Estimates from a network trained on simulations for materials that may not exist.

Compound; Space group; Method; Remark; Result
NbMo6; R-3m, no. 166; ML-r2SCAN meta-GGA; -; reflectance (650 nm) 61.3 %
FeCo6Ga5; Cmmm, no. 65; ML-r2SCAN meta-GGA; -; widest phonon gap 0 cm-1
orthorhombic Y3Ge4 (001) with a rutile IrO2 (110) overlayer; -; ML-r2SCAN+rVV10; -; contact potential 2.87 eV
CaPt; R-3m, no. 166; ML-DFT-LDA; -; net magnetic moment 0.000 μB per atom
MnAl5Zn5Cr; R3m, no. 160; ML-r2SCAN meta-GGA; -; colour CIELAB (L*) 84.6
Rb2V2Ni4MoO14; P42/mnm; ML-r2SCAN+U shifted to the HSE06 gap; -; refractive index at 589 nm (along c) 2.24
junction between Al0.75In0.25As and AlSb0.375As0.625 (substrate: In0.0625Al0.9375Sb(001)); -; ML-HSE06+SOC; -; predicted second layer's gap 0.98 eV
La2V2SiC; Immm, no. 71; ML-r2SCAN meta-GGA; -; log moment slope with log volume 4.97
LaPtNbO6; P-1, no. 2; ML-r2SCAN meta-GGA; -; zero point energy 65.9 meV/atom
Mg2Nb2O7; P-1; ML-r2SCAN meta-GGA; -; Debye temperature of the mean phonon frequency 739 K
α-Pt2Si (100)/cubic La2O3 (110); -; ML-r2SCAN+rVV10 with HSE06 band edges; this method failed a lab check; hole barrier 2.66 eV
RhGa2O3N; Ima2, no. 46; ML-HSE06 hybrid DFT; -; volume 10.6 Å³ per atom